Values estimated by a neural network for possibly hypothetical materials.

Sn₂NaSbCl₈ in P2/m by ML-r2SCAN+rVV10 => conduction-band effective mass 0.81 m_e
potassium zinc oxide K₂Zn₃O₄ in Ibam by ML-r2SCAN meta-GGA => conduction-band effective mass 0.34 m_e
lead thorium vanadium selenide PbThV₂Se₈ in I4̄m2 by ML-r2SCAN meta-GGA => conduction-band effective mass 2.15 m_e
WO₂Cl₂ in Pmc2₁ by ML-r2SCAN meta-GGA => conduction-band effective mass 1.24 m_e
AlHTe in P3m1 by ML-r2SCAN+rVV10 => conduction-band effective mass 0.37 m_e
C6H28Er4Cl2O20Zn4 in P-1 by ML-r2SCAN+rVV10 => conduction-band effective mass 0.75 m_e
Ni2In3W(SbO4)6 in P1 by ML-r2SCAN+U => conduction-band effective mass 0.34 m_e
BeFrP₃O₉ in R32 by ML-r2SCAN+U => conduction-band effective mass 0.50 m_e